Estimates from a network trained on simulations for materials that may not exist (not simulated directly):

ML-PBEsol predicts that tetragonal Ag₈Mo₅Se₉ (P4/mmm) has a bulk modulus K of 61 GPa.
ML-DD-RSH-CAM predicts that a rubidium-site vacancy in tetragonal H₄PtRb₂ (P4₂/mnm) (remark: further charges may be stable) has an ε(-/0) − Ev of 2.60 eV.
ML-evGW0 gives PtTi5O12 (P21212) a predicted band-gap energy of 3.16 eV.
an ML model of a dielectric-dependent hybrid with spin–orbit coupling predicts that β-Al₁.₂₅In₀.₂₅Ga₀.₅O₃/β-In₀.₂₅Al₀.₇₅GaO₃, strained to β-Al₀.₅Ga₁.₅O₃ (−201) (remark: this method failed a lab check) has an Ec(second layer) - Ec(first layer) of -0.26 eV.
ML-r²SCAN+rVV10 gives monoclinic Cl₆InNa₂Tl (Cc) a mh of 3.15 m_0.
ML-r2SCAN gives tetragonal Co₂GeS₄ (I-4) a bulk modulus K of 54 GPa.
ML-r2SCAN gives orthorhombic LaZn (Cmcm) an average linear thermal expansivity at room temperature of 14.5 ×10⁻⁶ K⁻¹.
ML-HSE06 gives orthorhombic BaKO₄Sb(001) (Pnma) (from the bulk band edges) an ionization potential of 5.77 eV.